{"formula": "ZnNiGeO(PO4)2", "sg": "Pnma", "xc": "ML-HSE", "predicted band gap [eV]": 5.0}
{"formula": "a-Hf0.45Zr0.45Si0.1O2", "xc": "ML-r2SCAN with HSE06's shift", "remark": "a learned potential made the glass; this method failed a lab check", "predicted Tauc gap [eV]": 5.3}
{"formula": "MnSn", "sg": "I41md", "case": "(103) surface", "xc": "ML-r²SCAN", "surface energy [J/m2]": 0.8}
{"formula": "Zr5GaSb2", "sg": "I4/mcm", "xc": "ML-r²SCAN", "shear modulus [GPa]": 67}
{"formula": "CuZnTe2", "sg": "I-42d", "xc": "ML-r2SCAN+rVV10", "shear modulus [GPa]": 11}
{"formula": "Sr8PtTe2O14", "sg": "C2", "case": "O monovacancy", "xc": "ML-HSE", "remark": "further charges may be stable", "transition level above valence band (+1/0) [eV]": 1.4}
{"formula": "a-Ga0.7Al0.21Ti0.09O1.545", "xc": "an ML model of a learned potential", "density [g/cm³]": 4.0}
{"formula": "Al0.125Ga0.875As0.75P0.25/Al0.125Ga0.875As0.8125P0.1875 on GaAs(001)", "xc": "ML-HSE06 + SOC", "remark": "this method failed a lab check", "hole barrier from the first layer into the second [eV]": 0.0}